Learned estimates of DFT results for known or invented materials (not first-principles results).

ML-PBEsol run on Sc2CdGe2 (P4/mbm) finished: resistivity ρ at 300 K = 37.2 μΩ cm
ML-PBEsol run on Y2ZnAl (P4/mmm) finished: resistivity ρ at 300 K = 39.2 μΩ cm
ML-PBEsol with spin–orbit coupling run on orthorhombic Ca₂BiP₂ (#71) finished: resistivity ρ at 300 K = 41.7 μΩ cm
ML-r2SCAN run on rhombohedral Mg₅Bi (#155) finished: resistivity ρ at 300 K = 16.5 μΩ cm
ML-PBEsol run on orthorhombic ZrTiWS₇ (#51) finished: resistivity ρ at 300 K = 80 μΩ cm
ML-r2SCAN run on hexagonal Mg₃CoAl₃Si₂ (#189) finished: resistivity ρ at 300 K = 25.4 μΩ cm
ML-r2SCAN run on monoclinic Pd₂Au₃Sn₈ (#10) finished: resistivity ρ at 300 K = 22.6 μΩ cm
ML-r2SCAN run on rhombohedral La₃Y₂Te₅S₅ (#155) finished: resistivity ρ at 300 K = 58 μΩ cm